Estimates for ideal, clean interfaces

Within surrogate r2SCAN+rVV10, ScAlO3(100) [Pnma] on La2SiO5(10-1) [P21/c] is found to have a work of separation of 1.6 J/m².

Pb(111) bonded to TiB(101) was studied in surrogate r2SCAN+rVV10 (remark: this method has passed no lab check, and failed one on pairs that react), where its work of separation equals 1.9 J/m².